| Crystal | Symmetry | Case | Theory | Remark | Result |
|---|---|---|---|---|---|
| LuGe<sub>12</sub> | No. 139 | - | ML-r2SCAN | - | unscreened plasma frequency 3.8 eV |
| ilmenite-type NaMnCl<sub>3</sub>(01-12) slab | - | - | ML-r²SCAN+U+rVV10 | - | VBM depth below vacuum 6.7 eV |
| NiRh<sub>2</sub>Se<sub>4</sub> | No. 227 | neutral nickel vacancy (VNi), under nickel-rich conditions | ML-r2SCAN | - | formation energy E<sub>f</sub> 1.0 eV |
| Cr<sub>3</sub>SiSn<sub>7</sub>Te<sub>17</sub> | No. 164 | - | ML-vdW-DF3-opt2 | - | estimated E<sub>gap</sub> 0.0 eV |
| a-Ge–As–Sb–Te (24 at.% Ge, 35 at.% As, 14 at.% Sb and 27 at.% Te) | - | - | ML-r²SCAN with HSE06's shift | a learned potential made the glass; this method failed a lab check | estimated E<sub>g</sub> (Tauc) 0.5 eV |
| trigonal Mg<sub>3</sub>Sb<sub>2</sub> (0001) grown on cubic NaCl (100) | - | - | ML-r²SCAN+rVV10 | this method failed a lab check | work of separation per unit area 0.5 J m⁻² |
| a-Sn–Te–Se (30 at.% Sn, 57 at.% Te and 13 at.% Se) | - | - | ML-r2SCAN | a learned potential made the glass | ε<sub>s</sub> 37 |
| Cd<sub>2</sub>Ti<sub>4</sub>N<sub>3</sub> | No. 166 | - | ML-r2SCAN | - | bulk modulus B 161 GPa |
| MnZr/a-Al<sub>2</sub>O<sub>3</sub>, with 4.5 O/nm² at the interface | - | - | ML-r2SCAN | a learned potential made the glass; this method failed a lab check | Φ<sub>m</sub>,eff 3.7 eV |
| face-centered tetragonal In | - | dilute Ir dopant | ML-r2SCAN | - | solution energy E<sub>sol</sub> (elemental solute reference) 0.8 eV |
| Ca<sub>3</sub>AuIn<sub>2</sub> | No. 123 | - | ML-r2SCAN | - | estimated E<sub>gap</sub> 0.0 eV |
| Co (0001) contact to single-layer HfS<sub>2</sub> | - | - | ML-r²SCAN+rVV10 | - | unrelaxed W<sub>sep</sub> 1.2 J m⁻² |